Rough figures, taken from calculations and perturbed at random

{"formula": "4H-SiC", "case": "F_C-N_C pair", "xc": "approximate HSE06", "transition level above valence band (+2/0) [eV]": 2.19}
{"formula": "monoclinic HfO2", "case": "single Ba atom replacing Hf immediately neighbouring Sn occupying one Hf site", "xc": "approximate HSE06", "reaction energy gain for Ba_Hf(-1) + Sn_Hf(0) → Ba_Hf–Sn_Hf(-1) [eV]": 0.77}
{"formula": "monoclinic ZrO2", "case": "Ta on Zr's site next to interstitial H", "xc": "approximate HSE06", "complex binding energy, Ta_Zr(+1) + H_i(-1) → Ta_Zr–H_i(0) [eV]": 0.36}
{"formula": "θ-Al2O3", "sg": "C2/m", "case": "Mg in place of one Al atom paired with a N atom occupying an O site", "xc": "approximate HSE06", "binding energy for Mg_Al(-1) + N_O(0) → Mg_Al–N_O(-1) [eV]": -0.11}